Estimated by a model fitted to DFT

Formula  Space group  System  Method  Result
α-quartz SiO2  P3221  Sc on Si's site next to interstitial F  ML-HSE06  association energy (energy cost of separating the pair) for Sc_Si (q = 0) + F_i (q = 0) -> (Sc_Si–F_i) (q = 0) 1.67 eV
zinc-blende BN  -  Si_B-F_i  estimated HSE06  association energy (energy cost of separating the pair) for Si_B (q = +1) + F_i (q = +1) -> (Si_B–F_i) (q = +2) -0.55 eV
β-Ga2O3  C2/m, monoclinic  C_Ga-Mo_Ga  surrogate HSE06  association energy (energy cost of separating the pair) for E_F = E_v + E_g/2 0.19 eV
bixbyite In2O3  Ia-3  Be on In's site next to Cl on O's site  surrogate HSE06  association energy (energy cost of separating the pair) for neutral pair from neutral constituents 2.83 eV
α-Al2O3  R-3c  interstitial Cr next to interstitial H  ML-estimated HSE06  association energy (energy cost of separating the pair) for Cr_i (q = +2) + H_i (q = +1) -> (Cr_i–H_i) (q = +3) -0.46 eV
bixbyite Y2O3  -  Li_Y-C_i  surrogate HSE06  association energy (energy cost of separating the pair) for Li_Y (q = -2) + C_i (q = -1) -> (Li_Y–C_i) (q = -3) 0.02 eV
InGaZnO4  P2/m, monoclinic  Ge_Ga-Zn_Ga, alloy with ordered site occupancy  ML-estimated HSE06  association energy (energy cost of separating the pair) for p-type limit, E_F = E_v 0.07 eV
zinc-blende Si0.5Ge0.5  -  B_Si-Pd_Ge, alloy with ordered site occupancy  ML-HSE06  association energy (energy cost of separating the pair) for B_Si (q = -1) + Pd_Ge (q = +1) -> (B_Si–Pd_Ge) (q = 0) 0.48 eV
4H-SiC  P63mc  N on C's site next to O on Si's site  ML-predicted HSE06  association energy (energy cost of separating the pair) for N_C (q = +1) + O_Si (q = 0) -> (N_C–O_Si) (q = +1) 1.32 eV
rutile TiO2  -  Be_Ti-Mn_i  ML-HSE06  association energy (energy cost of separating the pair) for Be_Ti (q = -2) + Mn_i (q = +4) -> (Be_Ti–Mn_i) (q = +2) 1.55 eV
tungstenite (WS2)  P6_3/mmc, hexagonal  Mg_W-O_S  ML-HSE06  association energy (energy cost of separating the pair) for Mg_W (q = 0) + O_S (q = 0) -> (Mg_W–O_S) (q = 0) 0.88 eV
monoclinic HfO2  P2_1/c, monoclinic  V_Hf-O_i  estimated HSE06  association energy (energy cost of separating the pair) for n-type limit, E_F = E_c -0.61 eV